| Compound | Space group | Case | Method | Remark | Result |
|---|---|---|---|---|---|
| Mn5Sn4 | Pnma, No. 62 | (110) surface | ML-DFT (PBEsol) | - | work function 4.51 eV |
| Tl3ScTi2O9 | P-3m1, No. 164 | - | ML-HSE06 hybrid DFT | - | estimated band gap 0.00 eV |
| CdW on amorphous HfO2 | - | - | ML-r2SCAN meta-GGA | a learned potential made the glass; this method failed a lab check | effective work function 3.81 eV |
| C16H12Ni2N8 | P-1 | C and N on each other's sites, charge: 0 | ML-r²SCAN+rVV10 | - | energy to exchange two nearby atoms 1.05 eV |
| Al6Zn6FeSe16 | I-4 | - | ML-r2SCAN meta-GGA | - | mean electron mass 9.4 m_e |
| YZr2Sn | Cmcm, No. 63 | (001) surface | ML-BEEF-vdW, on RPBE's structures | - | adsorption energy of N by BEEF-vdW -2.93 eV |
| Mg3Al10SiO20 | P-1 | - | ML-r²SCANh | - | estimated band gap 6.84 eV |
| hexagonal Zr(10-10)/cubic Rb2PbCl6(100) | - | - | ML-r²SCAN+rVV10 | this method failed a lab check | work of separation 2.18 J/m² |